Surrogate-model predictions for real and hypothetical materials (not first-principles results).

formula & theory & electron injection barrier [eV] \\
\hline
interface between Rh (111) and LiYF$_4$ (112) & ML-r2SCAN+rVV10 with HSE06 band edges & 4.57 \\
interface between Ni (111) and Ta$_3$N$_5$ (110) & ML-r2SCAN+rVV10 with HSE06 band edges & 0.51 \\
CuZn(110) on Ca-ended CaTiO3(010) (orthorhombic perovskite structure) & ML-r2SCAN+rVV10 with HSE06 band edges & 1.09 \\
interface between NiAl (110) and zinc blende-type BN (110) & ML-r2SCAN+rVV10 with HSE06 band edges & 2.86 \\
interface between Pd (001) and MgO (001) & ML-r2SCAN+rVV10 with HSE06 band edges & 3.97 \\
Pd(111) on LiF(001) (rock salt structure) & ML-r2SCAN+rVV10 with HSE06 band edges & 6.60 \\
interface between Cu (111) and YF$_3$ (001) & ML-r2SCAN+rVV10 with HSE06 band edges & 4.50 \\
interface between Rh (001) and NaTaO$_3$ (120) & ML-r2SCAN+rVV10 with HSE06 band edges & 0.75 \\